ML estimates for possibly hypothetical materials (not first-principles results)

## Cu2HoSb4Ti [P1]
ML-r2SCAN results
remark: probably metallic, and in good metals electrons carry most of the heat
minimal lattice thermal conductivity (k_min): 0.594 W m-1 K-1

## Cl6Fr3Ti [P21/c]
ML-r2SCAN+U+rVV10 results
minimal lattice thermal conductivity (k_min): 0.283 W m-1 K-1

## BaNiP2O7 [P-62m]
ML-r2SCAN results
minimal lattice thermal conductivity (k_min): 1.22 W m-1 K-1

## Ce4N2Se3 [C2/c]
ML-r2SCAN results
minimal lattice thermal conductivity (k_min): 0.587 W m-1 K-1